Please note that all values here are machine-learned estimates of the indicated method's results, not actual calculations or measurements. Some random noise has been added.

In the case of the complex formed when an interstitial Al atom joins the dopant-decorated vacancy N4V in Ge (Fd-3m), the trapping energy (energy released when the neutral cluster binds one more neutral interstitial) from ML-estimated HSE06 is 2.9 eV.
Our ML-estimated HSE06 estimate of the neutral-pair binding energy (positive when the pair is more stable than its separate neutral parts) for the nearest-neighbour configuration of F at a site normally held by As and Hf occupying one Al site in AlAs (F-43m) is 0.6 eV.
The ML-estimated r2SCAN value of the segregation energy (best interface site versus semiconductor bulk, negative values favour pile-up) for a single O interstitial where VRh3 (relaxed from COD 1523066) meets SiGe(001) (remark: an idealized interface) is about -1.24 eV.
The ML-estimated HSE06 functional places the neutral binding energy (referenced to the two isolated neutral defects, positive if pairing is favoured) for a pair of adjacent defects in rock-salt MgO comprising the Zr-on-Mg substitution and substitutional H on the O site at 3.2 eV.
ML-estimated HSE06 | substitutional Ti on the Ge site paired with P on the O sublattice at nearest-neighbour distance in quartz-type GeO2 (remark: all defects neutral) | pair binding energy | about -0.83 eV
The predicted best-site segregation energy for an extra Ru atom between lattice sites at the junction of YIn3 and Ge(111) (remark: an idealized interface), using ML-estimated r2SCAN, is -2.5 eV.
We report the ML-estimated HSE06 neutral-pair binding energy for N occupying one O site directly beside a single C atom replacing O in wurtzite ZnO as 0.1 eV.
The short answer is that the ML-estimated HSE06 complex binding energy (sum of the two neutral formation energies minus that of the neutral pair) for zinc-blende CdTe with the Ag_i defect sitting right next to Bi occupying one Te site is 1.80 eV.
Density functional theory with ML-estimated r2SCAN puts the interfacial work of separation (both surfaces relaxed, impurity retained by the one that binds it more strongly) for an interface holding an amount of F equivalent to 0.56 ML between RuAl(110) and orthorhombic perovskite-type LaScO3(001) (remark: not checked against measurements) at 1.4 J/m2.
System: a pair of adjacent defects in CaF2 comprising Na at a site normally held by Ca and one F atom in an interstitial position (remark: all defects neutral); functional: ML-estimated HSE06; defect-defect binding energy: 0.9 eV.
Within the ML-estimated HSE06 approximation, the binding energy (cost of moving the two defects far apart, all species neutral) for the Ag_i defect immediately neighbouring a single Y atom replacing Ca in CaF2 (Fm-3m) takes the value 0.18 eV.
For SiGe with Cd at a site normally held by Si sitting right next to Co substituting for Ge, the defect binding energy (pair and separate parts all uncharged, positive means bound) at the ML-estimated HSE06 level of theory is about 0.33 eV.
The short answer is that the ML-estimated r2SCAN interfacial work of separation (both surfaces relaxed, impurity retained by the one that binds it more strongly) for Rh(001) on O-ended PdCoO2(0001) (delafossite structure) with an amount of C equivalent to 2/3 ML between them (remark: not checked against measurements) is about 1.6 J/m².
Within the ML-estimated r2SCAN+rVV10 approximation, the relaxed work of adhesion for Co(0001) on ZrO2(001) (baddeleyite structure) with 0.13 ML of B trapped beneath the film (remark: this method failed a lab check: a work of adhesion's change between two substrates) takes the value 1.62 J/m².
The entry for a vacancy with two Be and one Te on neighbouring lattice sites in Ge records the ML-estimated HSE06 total neutral-cluster binding energy as about 4.0 eV.
Estimated pair stabilization energy (energy saved by combining two neutral defects into a neutral complex) for an extra W atom on the monolayer with one vanadium atom in place of a host W atom as its nearest neighbour in monolayer WSe2 (ML-estimated HSE06): 1.0 eV.
We consider the Fe-on-Si substitution and a vacancy left by a missing O atom in adjacent positions in the α-quartz SiO2 lattice, for which the ML-estimated HSE06 defect-pair binding energy (all species neutral, positive for attraction) is about 3.23 eV.
